InP/In0.75Al0.25As0.6875P0.3125 on GaSb(001) / ML-HSE06 + spin-orbit coupling (remark: this method failed a lab check) / valence band offset E_v(InP) − E_v(In₀.₇₅Al₀.₂₅As₀.₆₈₇₅P₀.₃₁₂₅): -0.14 eV
In₀.₅₆₂₅Ga₀.₄₃₇₅As/GaAs₀.₃₁₂₅P₀.₆₈₇₅ interface (substrate: GaAs₀.₆₂₅Sb₀.₃₇₅(110)) / ML-HSE06 + spin-orbit coupling (remark: this method failed a lab check) / valence band offset E_v(In₀.₅₆₂₅Ga₀.₄₃₇₅As) − E_v(GaAs₀.₃₁₂₅P₀.₆₈₇₅): 0.16 eV
In₀.₈₁₂₅Ga₀.₁₈₇₅P/In₀.₄₃₇₅Al₀.₅₆₂₅As interface (substrate: InP(110)) / ML-HSE06 + spin-orbit coupling (remark: this method failed a lab check) / valence band offset E_v(In₀.₈₁₂₅Ga₀.₁₈₇₅P) − E_v(In₀.₄₃₇₅Al₀.₅₆₂₅As): -0.12 eV
In₀.₃₇₅Ga₀.₆₂₅As₀.₅Sb₀.₅/Al₀.₆₈₇₅Ga₀.₃₁₂₅Sb interface (substrate: Al₀.₈₁₂₅Ga₀.₁₈₇₅Sb(001)) / ML-HSE06 + spin-orbit coupling (remark: this method failed a lab check) / valence band offset E_v(In₀.₃₇₅Ga₀.₆₂₅As₀.₅Sb₀.₅) − E_v(Al₀.₆₈₇₅Ga₀.₃₁₂₅Sb): 0.15 eV
In₀.₃₁₂₅Ga₀.₆₈₇₅As₀.₅P₀.₅/In₀.₁₈₇₅Ga₀.₈₁₂₅P₀.₅₆₂₅Sb₀.₄₃₇₅ interface (substrate: GaAs(001)) / ML-HSE06 + spin-orbit coupling (remark: this method failed a lab check) / valence band offset E_v(In₀.₃₁₂₅Ga₀.₆₈₇₅As₀.₅P₀.₅) − E_v(In₀.₁₈₇₅Ga₀.₈₁₂₅P₀.₅₆₂₅Sb₀.₄₃₇₅): -0.58 eV
Hg₀.₅Cd₀.₅Se/Al₀.₇₅Ga₀.₂₅Sb interface (substrate: InP₀.₆₂₅Sb₀.₃₇₅(001)) / ML-HSE06 + spin-orbit coupling (remark: this method failed a lab check) / valence band offset E_v(Hg₀.₅Cd₀.₅Se) − E_v(Al₀.₇₅Ga₀.₂₅Sb): -0.76 eV
In₀.₁₂₅Ga₀.₈₇₅As/GaAs₀.₅₆₂₅P₀.₄₃₇₅ interface (substrate: InP(001)) / ML-HSE06 + spin-orbit coupling (remark: this method failed a lab check) / valence band offset E_v(In₀.₁₂₅Ga₀.₈₇₅As) − E_v(GaAs₀.₅₆₂₅P₀.₄₃₇₅): 0.04 eV
GaAs0.375Sb0.625/InP on In0.375Al0.625As(001) / ML-HSE06 + spin-orbit coupling (remark: this method failed a lab check) / valence band offset E_v(GaAs₀.₃₇₅Sb₀.₆₂₅) − E_v(InP): 0.99 eV